Zr6PtPb (Pm-3) / ML-DFT-r2SCAN / predicted band-gap energy: 0.00 eV
IrPd15Mg8 (Cm) / ML-DFT (LDA) / predicted band-gap energy: 0.00 eV